Approximate values from a learned model for possibly hypothetical materials:

1. a-Ga₃Ge₄₃Se₅₄: ML-r2SCAN with HSE06's shift (remark: a learned potential made the glass; this method failed a lab check) estimated optical band gap (Tauc) 1.04 eV
2. a-S₂₁Si₇Te₇₂: ML-r2SCAN with HSE06's shift (remark: a learned potential made the glass; this method failed a lab check) estimated optical band gap (Tauc) 0.61 eV
3. a-In₀.₃₇K₀.₃₁Si₀.₂₁Sr₀.₁₁O₁.₂₄: ML-r2SCAN with HSE06's shift (remark: a learned potential made the glass; this method failed a lab check) estimated optical band gap (Tauc) 3.22 eV
4. a-Si₀.₇₇P₀.₁₄Ti₀.₀₉O₂.₀₇: ML-r2SCAN with HSE06's shift (remark: a learned potential made the glass; this method failed a lab check) estimated optical band gap (Tauc) 4.92 eV
5. a-P₁₅Sb₁₁Se₇₄: ML-r2SCAN with HSE06's shift (remark: a learned potential made the glass; this method failed a lab check) estimated optical band gap (Tauc) 1.39 eV
6. a-Ge₃₈S₃₉Se₂₃: ML-r2SCAN with HSE06's shift (remark: a learned potential made the glass; this method failed a lab check) estimated optical band gap (Tauc) 1.72 eV
7. a-Ta₀.₉Te₀.₁O₂.₄₅: ML-r2SCAN with HSE06's shift (remark: a learned potential made the glass; this method failed a lab check) estimated optical band gap (Tauc) 4.49 eV
8. amorphous Li53La41Pb6 oxide: ML-r2SCAN with HSE06's shift (remark: a learned potential made the glass; this method failed a lab check) estimated optical band gap (Tauc) 3.84 eV
9. a-Hf₆Se₈Te₈₆: ML-r2SCAN with HSE06's shift (remark: a learned potential made the glass; this method failed a lab check) estimated optical band gap (Tauc) 0.57 eV
10. amorphous Si82Y18 oxynitride with 79% N: ML-r2SCAN with HSE06's shift (remark: a learned potential made the glass; this method failed a lab check) estimated optical band gap (Tauc) 4.35 eV
11. a-Al₀.₅₇Si₀.₃₅Y₀.₀₈O₁.₆₇₅: ML-r2SCAN with HSE06's shift (remark: a learned potential made the glass; this method failed a lab check) estimated optical band gap (Tauc) 6.24 eV
12. a-Zn₀.₅₄Ta₀.₄₆OxNy (N/(N+O) = 0.22): ML-r2SCAN with HSE06's shift (remark: a learned potential made the glass; this method failed a lab check) estimated optical band gap (Tauc) 3.61 eV
13. a-Sn₀.₇₂Ge₀.₁₉Zn₀.₀₉O₁.₉₁: ML-r2SCAN with HSE06's shift (remark: a learned potential made the glass; this method failed a lab check) estimated optical band gap (Tauc) 2.37 eV
14. a-Se₄₃Si₅₁Sn₆: ML-r2SCAN with HSE06's shift (remark: a learned potential made the glass; this method failed a lab check) estimated optical band gap (Tauc) 1.72 eV
15. a-Sr₀.₇₆P₀.₁₄B₀.₁O₁.₂₆: ML-r2SCAN with HSE06's shift (remark: a learned potential made the glass; this method failed a lab check) estimated optical band gap (Tauc) 4.67 eV
16. a-Te₇₃Zr₂₇: ML-r2SCAN with HSE06's shift (remark: a learned potential made the glass; this method failed a lab check) estimated optical band gap (Tauc) 1.05 eV
17. a-Ti₀.₄₁Si₀.₃₁Al₀.₂₈O₁.₈₆: ML-r2SCAN with HSE06's shift (remark: a learned potential made the glass; this method failed a lab check) estimated optical band gap (Tauc) 4.37 eV
18. a-Zr₀.₉₁B₀.₀₉OxNy (N/(N+O) = 0.45): ML-r2SCAN with HSE06's shift (remark: a learned potential made the glass; this method failed a lab check) estimated optical band gap (Tauc) 3.11 eV
19. a-Y₀.₅₅Ti₀.₂₅La₀.₂O₁.₆₂₅: ML-r2SCAN with HSE06's shift (remark: a learned potential made the glass; this method failed a lab check) estimated optical band gap (Tauc) 4.61 eV
20. amorphous La80Zr20 oxide: ML-r2SCAN with HSE06's shift (remark: a learned potential made the glass; this method failed a lab check) estimated optical band gap (Tauc) 5.04 eV
21. a-Hf₀.₉₄La₀.₀₄Al₀.₀₂O₁.₉₇: ML-r2SCAN with HSE06's shift (remark: a learned potential made the glass; this method failed a lab check) estimated optical band gap (Tauc) 5.50 eV
22. a-Nb₀.₄₁Hf₀.₂₈Te₀.₁₇Ti₀.₁₄O₂.₂₀₅: ML-r2SCAN with HSE06's shift (remark: a learned potential made the glass; this method failed a lab check) estimated optical band gap (Tauc) 4.02 eV
23. a-Si₀.₅₈Hf₀.₄₂O₂: ML-r2SCAN with HSE06's shift (remark: a learned potential made the glass; this method failed a lab check) estimated optical band gap (Tauc) 6.10 eV
24. a-Si₀.₅₃Nb₀.₄₇OxNy (N/(N+O) = 0.36): ML-r2SCAN with HSE06's shift (remark: a learned potential made the glass; this method failed a lab check) estimated optical band gap (Tauc) 3.35 eV